Estimated by a model fitted to DFT

1. SiSe2 (110) (Ibam) on an AgCuS (110) (Cmcm) substrate: ML-predicted r²SCAN+rVV10 work of separation W_sep 0.43 J/m²
2. film of Be (0001) on Y-terminated YB2 (0001): ML-predicted r²SCAN+rVV10 (remark: this method has passed no lab check, and failed one on pairs that react) work of separation W_sep 2.78 J/m²
3. BiInO3 (100) (Pna2_1) on a BeTe (100) (F-43m) substrate: ML-predicted r²SCAN+rVV10 work of separation W_sep 1.65 J/m²
4. ThRh3 (111) (Pm-3m) on a Hf3Al3C5 (0001) (P6_3/mmc) substrate: ML-predicted r²SCAN+rVV10 work of separation W_sep 3.7 J/m²
5. Fm-3m Pd(100) on P4/mbm RbAlF4(001): ML-predicted r²SCAN+rVV10 (remark: this method failed a lab check: work of separation) work of separation W_sep 0.17 J/m²
6. Ba2PbO4 (001) (I4/mmm) on a BeO (10-10) (P6_3mc) substrate: ML-predicted r²SCAN+rVV10 work of separation W_sep 1.41 J/m²
7. Ag3Sn (100) (Pmmn) on a ScPt (110) (Pm-3m) substrate: ML-predicted r²SCAN+rVV10 work of separation W_sep 1.99 J/m²
8. Ru (10-10) (P6_3/mmc) on a MgSiN2 (010) (Pna2_1) substrate: ML-predicted r²SCAN+rVV10 (remark: this method failed a lab check: work of separation) work of separation W_sep 2.37 J/m²
9. P-62m Pd2Si(0001) on P-3m1 CaO2H2(0001): ML-predicted r²SCAN+rVV10 (remark: this method failed a lab check: work of separation) work of separation W_sep 0.57 J/m²
10. YNi2 (110) (Fd-3m) on a MoO2 (001) (P4_2/mnm) substrate: ML-predicted r²SCAN+rVV10 work of separation W_sep 2.87 J/m²
11. Pm-3m ThRh3(111) on P6/mmm YCo5(0001): ML-predicted r²SCAN+rVV10 work of separation W_sep 3.94 J/m²
12. W2C (010) (Pbcn) on a TaN (100) (Fm-3m) substrate: ML-predicted r²SCAN+rVV10 work of separation W_sep 4.06 J/m²
13. ZnAl2O4 (100) (Fd-3m) on a BaTiO3 (100) (P4mm) substrate: ML-predicted r²SCAN+rVV10 work of separation W_sep 2.34 J/m²
14. La (0001) (P6_3/mmc) on a Ru (10-11) (P6_3/mmc) substrate: ML-predicted r²SCAN+rVV10 work of separation W_sep 3.91 J/m²
15. Pnma NiGe(001) on R-3m PdCoO2(0001): ML-predicted r²SCAN+rVV10 work of separation W_sep 4.16 J/m²
16. CoPt (001) (P4/mmm) on a NiSb (10-10) (P6_3/mmc) substrate: ML-predicted r²SCAN+rVV10 work of separation W_sep 2.56 J/m²
17. Im-3m W(110) on P4/n SrBr2(100): ML-predicted r²SCAN+rVV10 (remark: this method failed a lab check: work of separation) work of separation W_sep 0.84 J/m²
18. RbTmS2 (0001) (R-3m) on an Ag2BaSnSe4 (010) (I222) substrate: ML-predicted r²SCAN+rVV10 work of separation W_sep 0.34 J/m²
19. Mo2C (101) (Pbcn) on a NiB (010) (Cmcm) substrate: ML-predicted r²SCAN+rVV10 work of separation W_sep 3.76 J/m²
20. VIr3 (110) (Pm-3m) on a Nb2GaC (10-10) (P6_3/mmc) substrate: ML-predicted r²SCAN+rVV10 work of separation W_sep 3.26 J/m²
21. Ni3Ge (100) (Pm-3m) on a SiO2 (100) (I-42d) substrate: ML-predicted r²SCAN+rVV10 (remark: this method failed a lab check: work of separation) work of separation W_sep 2.33 J/m²
22. ThSe (100) (Fm-3m) on a KAuO2 (011) (Pmmm) substrate: ML-predicted r²SCAN+rVV10 (remark: this method failed a lab check: work of separation) work of separation W_sep 2.9 J/m²
23. KHgF3 (100) (Pm-3m) on a BaSnO3 (100) (Pm-3m) substrate: ML-predicted r²SCAN+rVV10 work of separation W_sep 1.78 J/m²
24. film of Co (0001) on La-terminated La2SiO5 (010): ML-predicted r²SCAN+rVV10 (remark: this method failed a lab check: a work of adhesion's change between two substrates) work of separation W_sep 1.16 J/m²